Estimated by a model fitted to DFT

At the surrogate r2SCAN+rVV10 level, Fm-3m Pt(110) on Pa-3 RuS2(100) (remark: this method failed a lab check: work of separation) shows a work of separation (WoS) of 2.5 J/m².

At the surrogate r2SCAN+rVV10 level, the LaRh(111) (Cmcm)/Na(100) (Im-3m) interface shows a work of separation (WoS) of 0.8 J/m².

At the surrogate r2SCAN+rVV10 level, the Gd2BiO2(001) (I4/mmm)/ZnTe(100) (F-43m) interface (remark: this method failed a lab check: work of separation) shows a work of separation (WoS) of 1.9 J/m².

At the surrogate r2SCAN+rVV10 level, the LiZnP(110) (F-43m)/Cs2PtC2(10-10) (P-3m1) interface shows a work of separation (WoS) of 0.3 J/m².

According to surrogate r2SCAN+rVV10, Al-ended Ti3AlC2(0001) with an Os(0001) overlayer (remark: this method has passed no lab check, and failed one on pairs that react) has an interfacial cleavage energy of 4.4 J/m².

According to surrogate r2SCAN+rVV10, CaO(110) with a CuPd(110) overlayer (remark: this method failed a lab check: a work of adhesion's change between two substrates) has an interfacial cleavage energy of 1.7 J/m².

At the surrogate r2SCAN+rVV10 level, the HfIr3(111) (Pm-3m)/Cu2SnTe3(121) (Imm2) interface shows a work of separation (WoS) of 2.7 J/m².

According to surrogate r2SCAN+rVV10, F-43m InAs(100) on F-43m SiC(100) has a work of separation (WoS) of 3.4 J/m².